## rhombohedral C$_{3}$N$_{2}$NbV$_{4}$ [R$\bar{3}$m]
ML-r2SCAN results
√⟨v_F²⟩: 4.1 ×10⁵ m/s

## orthorhombic NiOsSi [Ama2]
ML-r2SCAN results
energy of the lowest non-ferromagnetic order relative to the ferromagnetic state: 0 meV per magnetic atom

## Pd5Pb [C2/m]
ML-r2SCAN results
ρλ product along the least favorable axis: 17 ×10⁻¹⁶ Ω m²

## trigonal BF$_{9}$Ga$_{2}$ [P321]
ML-r2SCAN results
in-plane (ab) electron effective mass: 0.6 mₑ